Note: every value here is a machine-learned estimate of the named method's result; none was calculated or measured. Some random noise has been added.

Q: What is the surrogate HSE06 E_b (neutral defects, energy released on pairing) for Cl on F's site next to Pt on Ca's site in CaF2 (Fm-3m)? A: 0.8 eV.
The association energy (neutral defects, positive if bound) obtained with surrogate HSE06 for N on O's site next to Ni on Ge's site in alpha-quartz GeO2 (P3121) is 2.2 eV.
With surrogate HSE06, the binding energy (positive if they attract) (between neutral defects) for interstitial Hf next to interstitial Ta in zinc-blende GaSb (F-43m) is about 0.9 eV.
The table lists the surrogate HSE06 E_b for neutral pair from neutral constituents (positive = bound) for the C–Zr complex (C_Ge–Zr_Ge) in diamond-cubic germanium as about 1.44 eV.
Within surrogate HSE06, the pairing energy (positive if bound) for neutral defects for vanadium in an interstitial position paired with Na in an interstitial position in sinoite (disilicon dinitride oxide) comes to 1.0 eV.
With exchange and correlation described by surrogate HSE06, the association energy for neutral pair from neutral constituents (> 0 is attractive) for a Mo_Si-Ni_i pair in diamond cubic Si (Fd-3m, cubic) is 1.3 eV.
System: a single AlV defect in Si-I after capturing an extra zinc atom between lattice sites (remark: all defects neutral); functional: surrogate HSE06; interstitial trapping energy: 4.09 eV.
Method: surrogate r2SCAN+rVV10; property: work of separation (relaxed separated slabs minus the joined interface, per unit area, with the impurity on its preferred side); structure: Ni(001) on TiO2-terminated SrTiO$_3$(001) (cubic perovskite structure) with oxygen impurities at 1.1e15 cm⁻² where the two meet (remark: this method failed a lab check: a work of adhesion's change between two substrates); value: 0.9 J m⁻².
The value we adopt for the surrogate r2SCAN segregation energy (dopant energy at the best interface site minus that inside the semiconductor) of an interface between Yb$_3$Ge$_5$ (AlB2 type with ordered vacancies) and Si(111) containing interstitial chlorine (remark: an idealized interface) is -4.6 eV.
Going by surrogate r2SCAN+rVV10, the work of separation for the In(101)/Mo-terminated Mo$_2$B(001) (CuAl2 structure) interface with boron at a coverage of 1.25 ML (remark: this method has passed no lab check, and failed one on pairs that react) should be 1.7 J m⁻².
In the surrogate r2SCAN description of the a-Sc$_{0.6}$La$_{0.4}$O$_{1.5}$/Si(100) heterointerface hosting interstitial titanium (remark: an idealized interface; a learned potential made the glass), the segregation energy per dopant atom is -1.8 eV.
Within the surrogate HSE06 approximation, the pair binding energy (neutral pair from neutral constituents, positive means attraction) for Ga on Si's site next to interstitial S in diamond cubic Si (Fd-3m) takes the value 0.41 eV.
Going by surrogate r2SCAN, the energy of segregation (dopant at the optimal interface site minus dopant in the semiconductor) for a single nitrogen interstitial at the Si(100) face beneath a layer of PtIn$_2$ (remark: an idealized interface) should be -2.08 eV.
With surrogate HSE06, the complex binding energy for neutral pair from neutral constituents (> 0 is attractive) for a Sc dopant on a Sn site adjacent to an Au interstitial defect in tetragonal SnO is 0.6 eV.
Surrogate HSE06 binding energy (positive if they attract) (between neutral defects) for an interstitial vanadium atom adjacent to a Ta-on-Ge substitution in α-quartz germania (P3121): 0.3 eV.
The surrogate r2SCAN result for the solute segregation energy (energy with the dopant at its preferred interface site less that with it in the semiconductor) of phosphorus on a host lattice site located at the Si(100)/TaSn$_2$ boundary (remark: an idealized interface) is -1.2 eV.
